Neural-network predictions for known or invented materials (not first-principles results)

[ML-r²SCAN] crystalline Cr3Sb/a-Al2O3 gate stack (remark: a learned potential made the glass): unrelaxed work of separation = 1.0 J/m²
[ML-r²SCAN] Li2Ge(OH)6 (P21/c): mean electron mass = 0.5 electron masses